Properties predicted by machine learning for materials that may not exist (not first-principles results):

When a V_Ga center in Ga2SiS5 (No. 20) (in the growth that favours it most) is calculated with ML-r2SCAN with HSE06 band edges (remark: further charges may be stable), the E_f(q = 0, EF = E_VBM) is 2.0 eV. We ran ML-r2SCAN with HSE06 band edges on a N_Se center in YCuSe2 (No. 12) (in the growth that favours it most) (remark: further charges may be stable) and found that its E_f(q = 0, EF = E_VBM) is 3.0 eV. We ran ML-r2SCAN+rVV10 with HSE06 band edges on a Ge_Sb center in RbSb2 (No. 12) (in the growth that favours it most) (remark: further charges may be stable) and found that its E_f(q = 0, EF = E_VBM) is 0.6 eV. When a Cl_O center in Ca4Ta2TeO12 (No. 160) (in the growth that favours it most) is calculated with ML-r2SCAN with HSE06 band edges (remark: further charges may be stable), the E_f(q = 0, EF = E_VBM) is 3.1 eV. When an I_P center in zinc silicon phosphide (No. 122) (in the growth that favours it most) is calculated with ML-r2SCAN with HSE06 band edges (remark: further charges may be stable), the E_f(q = 0, EF = E_VBM) is 3.6 eV. When an O_N center in MgHfN2 (No. 141) (in the growth that favours it most) is calculated with ML-r2SCAN with HSE06 band edges (remark: further charges may be stable), the E_f(q = 0, EF = E_VBM) is 0.3 eV. When Sb on Sn's site in BeSnAs2 (I-42d) (in the growth that favours it most) is calculated with ML-r2SCAN with HSE06 band edges (remark: further charges may be stable), the E_f(q = 0, EF = E_VBM) is 1.1 eV. When Gd on Hf's site in Ba4Hf3O10 (I4/mmm) (in the growth that favours it most) is calculated with ML-r2SCAN with HSE06 band edges (remark: further charges may be stable), the E_f(q = 0, EF = E_VBM) is 1.3 eV. When an O_S center in GeSb4S7 (No. 11) (in the growth that favours it most) is calculated with ML-r2SCAN+rVV10 with HSE06 band edges (remark: further charges may be stable), the E_f(q = 0, EF = E_VBM) is 0.5 eV. We ran ML-r2SCAN with HSE06 band edges on Tb on Cd's site in Cd5OS4 (I-4m2) (in the growth that favours it most) (remark: further charges may be stable) and found that its E_f(q = 0, EF = E_VBM) is 1.5 eV. When a Sn_B center in HfB4O8 (No. 15) (in the growth that favours it most) is calculated with ML-r2SCAN with HSE06 band edges (remark: further charges may be stable), the E_f(q = 0, EF = E_VBM) is 4.4 eV. When a V_As center in magnesium silicon arsenide (No. 26) (in the growth that favours it most) is calculated with ML-r2SCAN with HSE06 band edges (remark: further charges may be stable), the E_f(q = 0, EF = E_VBM) is 2.5 eV. When a Sm_Cd center in Cd2TeSe (No. 122) (in the growth that favours it most) is calculated with ML-r2SCAN+rVV10 with HSE06 band edges (remark: further charges may be stable), the E_f(q = 0, EF = E_VBM) is 1.7 eV. We ran ML-r2SCAN+rVV10 with HSE06 band edges on a N_Te center in Ba4In2Te2Se5 (No. 127) (in the growth that favours it most) (remark: further charges may be stable) and found that its E_f(q = 0, EF = E_VBM) is 3.7 eV. We ran ML-r2SCAN+rVV10 with HSE06 band edges on a V_Ra center in RaCdSe2 (No. 156) (in the growth that favours it most) (remark: further charges may be stable) and found that its E_f(q = 0, EF = E_VBM) is 2.3 eV. We ran ML-r2SCAN with HSE06 band edges on a Si_C center in CaC(PO4)2 (No. 12) (in the growth that favours it most) (remark: further charges may be stable) and found that its E_f(q = 0, EF = E_VBM) is 1.6 eV. We ran ML-r2SCAN with HSE06 band edges on Si on Ga's site in Ga2AlN3 (Imm2) (in the growth that favours it most) (remark: further charges may be stable) and found that its E_f(q = 0, EF = E_VBM) is 1.3 eV. When a Sm_Ca center in orthorhombic dicalcium germanide (in the growth that favours it most) is calculated with ML-r2SCAN with HSE06 band edges (remark: further charges may be stable), the E_f(q = 0, EF = E_VBM) is 0.4 eV. When a V_Sr center in SrSi7P10 (No. 1) (in the growth that favours it most) is calculated with ML-r2SCAN with HSE06 band edges (remark: further charges may be stable), the E_f(q = 0, EF = E_VBM) is 2.4 eV. We ran ML-r2SCAN with HSE06 band edges on Y on V's site in Pb3V2O8 (R-3m) (in the growth that favours it most) (remark: further charges may be stable) and found that its E_f(q = 0, EF = E_VBM) is 3.8 eV. When interstitial H in BiAsO4 (P21/c) (in the growth that favours it most) is calculated with ML-r2SCAN with HSE06 band edges (remark: further charges may be stable), the E_f(q = 0, EF = E_VBM) is 1.8 eV. When a B_Al center in RbAlGeS3 (No. 11) (in the growth that favours it most) is calculated with ML-r2SCAN with HSE06 band edges (remark: further charges may be stable), the E_f(q = 0, EF = E_VBM) is 0.9 eV. We ran ML-r2SCAN with HSE06 band edges on a Br_S center in Co2Ge3S3 (No. 148) (in the growth that favours it most) (remark: further charges may be stable) and found that its E_f(q = 0, EF = E_VBM) is 2.3 eV. When a Ba_Rb center in RbNa3S2 (No. 12) (in the growth that favours it most) is calculated with ML-r2SCAN with HSE06 band edges (remark: further charges may be stable), the E_f(q = 0, EF = E_VBM) is 1.0 eV.